Machine-learning estimates, not calculations

Q: What does surrogate r²SCAN+rVV10 give for a HfH$_2$(101)/LaOS(110) junction (remark: this method failed a lab check: work of separation)?
A: The work of separation is 1.08 J/m2.

Task: estimate the surrogate r²SCAN+rVV10 result for a CdCl$_2$(0001)/NaF(100) junction.
Answer: work of separation 0.21 J/m2

Q: What does surrogate r²SCAN+rVV10 give for an AlB$_2$(10-11)/NbB$_2$(0001) junction?
A: The work of separation is 4.67 J/m2.

Task: estimate the surrogate r²SCAN+rVV10 result for a ZrMo$_2$(111)/Hf(0001) junction.
Answer: work of separation 5.72 J/m2

Q: What does surrogate r²SCAN+rVV10 give for a Co$_2$Si(100)/Na(110) junction?
A: The work of separation is 1.64 J/m2.

Q: What does surrogate r²SCAN+rVV10 give for a CrSi$_2$(10-10)/Te(10-10) junction?
A: The work of separation is 1.8 J/m2.

Q: What does surrogate r²SCAN+rVV10 give for a TaB$_2$(0001)/SrSn$_2$As$_2$(0001) junction?
A: The work of separation is 1.89 J/m2.

Task: estimate the surrogate r²SCAN+rVV10 result for a Sr$_2$Nb$_2$O$_7$(010)/cubic CdS(110) junction.
Answer: work of separation 0.82 J/m2